Machine-learning estimates, not calculations

HfGe2(010) on a RuAl(100) substrate was studied in ML-estimated r²SCAN+rVV10, where its work of separation equals 4.8 J/m².
Within ML-estimated r²SCAN+rVV10, Sc(0001) on top of Sr-terminated cubic perovskite-type SrVO3(001) (remark: this method has passed no lab check, and failed one on pairs that react) is found to have a work of separation of 2 J/m².
CuTe(001) on a CdTe(100) substrate was studied in ML-estimated r²SCAN+rVV10 (remark: this method failed a lab check: work of separation), where its work of separation equals 0.2 J/m².
P63/mmc WSe2(0001) on R-3m Ca2PI(0001) was studied in ML-estimated r²SCAN+rVV10, where its work of separation equals 0.2 J/m².